## amorphous Nb0.6P0.4O2.5/1L-MoSe2 interface
ML-r2SCAN with hybrid band edges results
remark: a learned potential made the glass; this method failed a lab check
ΔE_c (Nb0.6P0.4O2.5 minus MoSe2): -0.08 eV

## silver gallium sulfide (#122), T = 300 K
ML-r2SCAN+rVV10 results
isotopically pure lattice thermal conductivity: 0.92 W/(m K)